Q: What does ML-r2SCAN with HSE06 band edges give for N_O in lithium orthoborate [P21/c] (remark: further charges may be stable)?
A: The charge-state transition level (-1/0) referenced to the VBM is 3.28 eV.